1. Sc<sub>4</sub>BiO<sub>4</sub>Br (Cmmm): ML-r2SCAN shear modulus 38.2 GPa
2. La<sub>3</sub>Al<sub>2</sub>Sn<sub>4</sub> (P3m1): ML-r2SCAN Drude plasma energy ħΩ_p 2.80 eV
3. ZnNi<sub>4</sub>O<sub>5</sub> (Immm): ML-r2SCAN+U and HSE06 static k value 13.3
4. CaAuIn<sub>2</sub> (Cmcm): ML-PBEsol+SOC intrinsic resistivity at 300 K 16.8 uOhm cm
5. Nb<sub>4</sub>AlReMo<sub>13</sub> (P4/mmm): ML-r2SCAN Drude plasma energy ħΩ_p 4.98 eV
6. SnICl (Pnma): ML-r2SCAN+rVV10 compression modulus 16.1 GPa
7. NiZn–AlN (0001) interface: ML-r2SCAN with HSE06 band edges (remark: this method failed a lab check) Schottky barrier Φ<sub>n</sub> 2.56 eV
8. Ga<sub>2</sub>GeO<sub>5</sub> (Cmcm), chlorine dopant on an oxygen site: ML-HSE06 (remark: further charges may be stable) (0/+) level relative to the valence band maximum 4.60 eV
9. In<sub>0.75</sub>Ga<sub>0.25</sub>P/In<sub>0.0625</sub>Ga<sub>0.9375</sub>P heterojunction grown on InP(110): ML-HSE06+SOC (remark: this method failed a lab check) valence band discontinuity ΔE<sub>v</sub> (positive if higher in In<sub>0.75</sub>Ga<sub>0.25</sub>P) -0.25 eV
10. Zr<sub>18</sub>In<sub>3</sub>AgBi<sub>2</sub> (Amm2), (031) facet: ML-r2SCAN E<sub>surf</sub> 1.58 J m⁻²
11. MgHg<sub>2</sub>Se<sub>3</sub> (Imm2), neutral selenium vacancy, Se-rich limit: ML-r2SCAN+rVV10 E<sub>form</sub> 1.83 eV
12. BL CrOBr: ML-r2SCAN+rVV10 (remark: this method failed a lab check) work of adhesion (W<sub>ad</sub>) 0.251 J m⁻²
13. Y4Te3Se (P4mm): ML-HSE06 estimated bandgap 0.00 eV
14. Ti (R-3m), dilute Au solute: ML-r2SCAN+rVV10 solution energy relative to the elemental solute -0.87 eV
15. BaYNbO<sub>4</sub>F<sub>2</sub> (C2/c): ML-r2SCAN ΔH<sub>f</sub> -3.62 eV per atom
16. PrScS<sub>3</sub> (Cmcm): ML-r2SCAN+rVV10 average electron effective mass 0.57 m_e
17. melt-quenched amorphous Se-S-Ga (23 at.% S and 4 at.% Ga, balance Se): ML-r2SCAN+D3 (remark: a learned potential made the glass) formation energy per atom 0.04 eV per atom
18. NaLi<sub>7</sub>P<sub>16</sub>H<sub>8</sub>O<sub>48</sub> (R3): ML-r2SCAN+U shear modulus 27.5 GPa
19. amorphous Al77Ba19Sb4 oxide: ML-r2SCAN (remark: a learned potential made the glass) zero-frequency dielectric constant 9.7
20. Ru<sub>3</sub>Ti/amorphous SiO<sub>2</sub> gate stack: ML-r2SCAN (remark: a learned potential made the glass; this method failed a lab check) metal gate effective work function 4.22 eV
21. a-Co-B-Ni (29 at.% B and 16 at.% Ni, balance Co): ML-r2SCAN (remark: a learned potential made the glass) mass per unit volume 8.12 g/cm^3
22. BL Mg<sub>2</sub>Ga<sub>2</sub>Se<sub>5</sub>: ML-r2SCAN+rVV10 (remark: this method failed a lab check) work of adhesion (W<sub>ad</sub>) 0.250 J m⁻²
23. largely disordered La/amorphous ZrO<sub>2</sub> gate stack: ML-r2SCAN (remark: a learned potential made the glass) unrelaxed work of separation 4.24 J m⁻²
24. YC<sub>2</sub>–Si (110) interface: ML-r2SCAN with HSE06 band edges (remark: this method failed a lab check) Schottky barrier Φ<sub>n</sub> 0.49 eV
25. amorphous Ge16Ga33Te51: ML-r2SCAN+rVV10 (remark: a learned potential made the glass) formation energy per atom -0.19 eV per atom
26. melt-quenched amorphous Se-Ge-Si (10 at.% Ge and 4 at.% Si, balance Se): ML-r2SCAN+D3 (remark: a learned potential made the glass) formation energy per atom -0.05 eV per atom
27. Fr<sub>3</sub>K<sub>2</sub>AgGe<sub>3</sub>F<sub>18</sub> (P-1), (010) facet, from the bulk band edges: ML-HSE06 VBM depth below vacuum 6.67 eV
28. VSb<sub>3</sub>(PO<sub>4</sub>)<sub>4</sub> (Pm): ML-r2SCAN+U m<sub>h</sub> 2.41 m_e
29. C<sub>9</sub>H<sub>6</sub>CoLi<sub>6</sub>O<sub>2</sub> (C2/m), (001) facet, from the bulk band edges: ML-r2SCAN+rVV10 VBM depth below vacuum 3.23 eV
30. Y<sub>2</sub>VBi<sub>2</sub>SbSe<sub>5</sub> (R3): ML-r2SCAN+rVV10 shear modulus 20.3 GPa
31. ScRu<sub>3</sub>Ga<sub>2</sub> (Cmmm), neutral scandium vacancy, Sc-rich limit: ML-r2SCAN E<sub>form</sub> 4.08 eV
32. Y3Sc6Al11C15 (P63/mmc), interstitial Al: ML-HSE06 (remark: further charges may be stable) (0/+) level relative to the valence band maximum 0.66 eV